formula; symmetry; case; theory; remark; result
TiHfN; I4_1md, tetragonal; -; ML-r²SCAN, quasi-harmonic to first order; -; mean linear thermal expansion coefficient at 300 K from r2SCAN 5 ×10⁻⁶ K⁻¹
Cu3Ir/HfO2 interface; -; -; ML-r²SCAN; "a learned potential made the glass; this method failed a lab check"; effective work function 4.2 eV
MnSO4I; C2/c, monoclinic; -; ML-HSE; -; estimated energy band gap 1.3 eV
Ti3Fe/Al2O3 interface, with 4.5 interfacial O atoms per nm²; -; -; ML-r²SCAN; a learned potential made the glass; unrelaxed W_sep 3.0 J m-2
Zn2MgCaS4O16; P3, trigonal; -; ML-r²SCAN; -; formation energy per atom -1.9 eV/atom
AuIn3TiLa; Pmma, orthorhombic; -; ML-r²SCAN; -; formation energy per atom -0.5 eV/atom
MnAuF9; P-3; -; ML-r²SCAN+rVV10; -; estimated energy band gap 1.3 eV
amorphous P5Se69Te26; -; -; ML-r²SCAN+rVV10; a learned potential made the glass; formation energy 0.1 eV/atom
CdNi2Sb12As2; P4/nmm; -; ML-r²SCAN+rVV10; -; rigidity modulus 27 GPa
amorphous SiAlOxNy (Si:Al = 81:19, O:N = 45:55); -; -; ML-r²SCAN+rVV10; a learned potential made the glass; dens. 2.9 g/cc
Sc2Al3AuSr2; P-4m2; (001) surface; ML-r²SCAN+rVV10; -; work function 2.4 eV
monolayer HfSe2 on Td-WTe2; -; -; ML-r²SCAN+rVV10 with HSE06 band edges; this method failed a lab check; electron barrier height 0.2 eV
Al2Nb6Hf(11-3) surface; C2/m, monoclinic; -; ML-r²SCAN; -; work function 4.4 eV
monolayer HfSe2 on TiN(100); -; -; ML-r²SCAN+rVV10; -; unrelaxed work of adhesion 0.9 J m-2
ScAuSn; F-43m; Mg on Sc's site; ML-r²SCAN with HSE06 band edges; further charges may be stable; (0/-) level relative to the valence band maximum 0.0 eV
trigonal BaZnO2 (10-10) covered by orthorhombic TiGe2 (010); -; -; ML-r²SCAN+rVV10 with HSE06 band edges; this method failed a lab check; electron barrier height 1.2 eV